Formula; Symmetry; System; Method; Remark; Result
CuZrF6·4H2O; P21/c; -; ML-r²SCAN+rVV10 and HSE06; -; static dielectric constant 6.23
AgNi2TeO6; P1; -; ML-r²SCAN+U; -; bulk modulus 150 GPa
Sc3Be2Al6Co14Ag3; P-3m1; -; ML-r2SCAN meta-GGA; -; shear modulus 75 GPa
Ir; Fm-3m; dilute Mo solute; ML-r2SCAN meta-GGA; -; heat of solution from its element -1.18 eV
Cm AlGa3N4(010) [wurtzite (11-20)] on P63/mmc Cd(0001); -; -; ML-r²SCAN+rVV10; this method failed a lab check; work of separation 1.04 J/m²
junction between CdS1−xTex (x = 0.125) and CdS1−xTex (x = 0.3125), strained to ZnS0.0625Te0.9375 (001); -; -; ML-HSE06 with spin–orbit coupling; this method failed a lab check; electron barrier from the first layer into the second 0.03 eV
Pt3WO6; R-3; -; ML-r2SCAN meta-GGA; -; mean linear thermal expansion at 300 K 4.4 ppm/K
SrHf2(CN2)5; Pmmm; (112) surface; ML-r2SCAN meta-GGA; -; surface energy 0.55 J/m²
MgGeN2; Pna21; -; ML-G0W0 with spin-orbit coupling; -; predicted band gap 4.63 eV
monoclinic CuAl(10-1) on rhombohedral Bi2Te2Se(0001); -; -; ML-r²SCAN+rVV10 with HSE06 band edges; this method failed a lab check; electron barrier -0.81 eV
Mn2ZrTe4; C2/m; -; ML-r²SCAN+rVV10; -; plasma frequency 0.96 eV
In7Te; P3m1; (0001) surface; ML-DFT-LDA; -; surface energy 0.41 J/m²